Machine-learning estimates, not calculations

Task: estimate the ML-r²SCAN result for the Cl–vacancy pair moving on the As sublattice in zincblende GaAs (q = +1).
Answer: migration barrier 2.57 eV

Q: What does estimated HSE06 give for Ge on Zr's site next to interstitial K in monoclinic ZrO2 in P21/c (remark: shallow levels aren't counted)?
A: The transition level above valence band (+1/-1) is 3.55 eV.

Task: estimate the ML-predicted HSE06 result for a substitutional Ag atom neighboring a substitutional Ge atom in diamond cubic Si in Fd3̄m, #227 (remark: shallow levels aren't counted).
Answer: transition level above valence band (+1/0) 0.19 eV

Task: estimate the surrogate HSE06 result for Sr on Al's site next to a vacancy of N in wurtzite AlN in P63mc.
Answer: binding energy (positive if they attract) (Sr_Al(-1) + v_N(+1) → Sr_Al–v_N(0)) 2.16 eV